La₀.₇₃Zr₀.₂₇O₁.₆₄ glass
functional: ML-r²SCAN+rVV10
remark: a learned potential made the glass
formation energy: -3.71 eV per atom

non-crystalline Al₀.₇₇Fe₀.₂₃
functional: ML-DFT (r2SCAN)
remark: a learned potential made the glass
formation energy: 0.02 eV per atom

Ba₀.₇O₀.₀₉H₀.₂₁ glass (2.280 g/cm3)
functional: ML-r²SCAN+rVV10
remark: a learned potential made the glass
formation energy: -0.58 eV per atom

amorphous H52Si48 at 2.896 g/cm³
functional: ML-r²SCAN+rVV10
remark: a learned potential made the glass
formation energy: 0.31 eV per atom